Output of a DFT surrogate (not first-principles results)

compound & symmetry & system & method & remark & transition level above valence band (+1/0) [eV] \\
\hline
manganese vanadium silver oxide Mn$_{2}$V$_{8}$Ag$_{6}$O$_{27}$ & C2/c, no. 15 & vacant Ag site & ML-r²SCAN with HSE06 band edges & further charges may be stable & 0.4 \\
barium magnesium cadmium antimonide BaMgCdSb$_{2}$ & Pnma, no. 62 & Pr substitutional on Cd & ML-r²SCAN with HSE06 band edges & further charges may be stable; 4f levels left out & 0.7 \\
SiC & P3m1, no. 156 & At substitutional on C & ML-DD-RSH-CAM & further charges may be stable & 2.8 \\
ordered ZnSe$_{0.5}$S$_{0.5}$ & R3m, no. 160 & Al substitutional on Zn & ML-r²SCAN with HSE06 band edges & further charges may be stable & 2.6 \\